{"formula": "HfS₂ monolayer contacted by Re(10-10)", "xc": "ML-r2SCAN+rVV10 with HSE06 band edges", "remark": "this method failed a lab check", "Schottky barrier Φ_n [eV]": 0.55}
{"formula": "h-BN monolayer contacted by Sb(0001)", "xc": "ML-r2SCAN+rVV10 with HSE06 band edges", "remark": "this method failed a lab check", "Schottky barrier Φ_n [eV]": 3.09}
{"formula": "monolayer GeS on PdTe2", "xc": "ML-r2SCAN+rVV10 with HSE06 band edges", "remark": "this method failed a lab check", "Schottky barrier Φ_n [eV]": 1.44}
{"formula": "TiS₃ monolayer contacted by Fe(110)", "xc": "ML-r2SCAN+rVV10 with HSE06 band edges", "remark": "this method failed a lab check", "Schottky barrier Φ_n [eV]": 0.06}
{"formula": "WSe₂ monolayer contacted by TaS₂", "xc": "ML-r2SCAN+rVV10 with HSE06 band edges", "remark": "this method failed a lab check", "Schottky barrier Φ_n [eV]": 1.94}
{"formula": "monolayer ZrS3 on Ga(010)", "xc": "ML-r2SCAN+rVV10 with HSE06 band edges", "remark": "this method failed a lab check", "Schottky barrier Φ_n [eV]": 0.12}
{"formula": "monolayer GaSe on ZrN(100)", "xc": "ML-r2SCAN+rVV10 with HSE06 band edges", "remark": "this method failed a lab check", "Schottky barrier Φ_n [eV]": 0.47}
{"formula": "monolayer WSSe (S side down) on AuIn2(111)", "xc": "ML-r2SCAN+rVV10 with HSE06 band edges", "remark": "this method failed a lab check", "Schottky barrier Φ_n [eV]": 0.42}
{"formula": "ZrS₂ monolayer contacted by Co(10-10)", "xc": "ML-r2SCAN+rVV10 with HSE06 band edges", "remark": "this method failed a lab check", "Schottky barrier Φ_n [eV]": 0.50}
{"formula": "ZrNCl monolayer contacted by In(101)", "xc": "ML-r2SCAN+rVV10 with HSE06 band edges", "remark": "this method failed a lab check", "Schottky barrier Φ_n [eV]": 0.16}
{"formula": "monolayer MoSSe (S side down) on Y(0001)", "xc": "ML-r2SCAN+rVV10 with HSE06 band edges", "remark": "this method failed a lab check", "Schottky barrier Φ_n [eV]": 0.57}
{"formula": "HfS₂ monolayer contacted by As(01-12)", "xc": "ML-r2SCAN+rVV10 with HSE06 band edges", "remark": "this method failed a lab check", "Schottky barrier Φ_n [eV]": 0.25}
{"formula": "h-BN monolayer contacted by NbC(100)", "xc": "ML-r2SCAN+rVV10 with HSE06 band edges", "remark": "this method failed a lab check", "Schottky barrier Φ_n [eV]": 2.13}
{"formula": "monolayer WS2 on Rh(111)", "xc": "ML-r2SCAN+rVV10 with HSE06 band edges", "remark": "this method failed a lab check", "Schottky barrier Φ_n [eV]": 0.94}
{"formula": "monolayer MoSSe (S side down) on Cu3Au(111)", "xc": "ML-r2SCAN+rVV10 with HSE06 band edges", "remark": "this method failed a lab check", "Schottky barrier Φ_n [eV]": 0.39}
{"formula": "MoSSe monolayer (S side down) contacted by CoSi₂(111)", "xc": "ML-r2SCAN+rVV10 with HSE06 band edges", "remark": "this method failed a lab check", "Schottky barrier Φ_n [eV]": 0.77}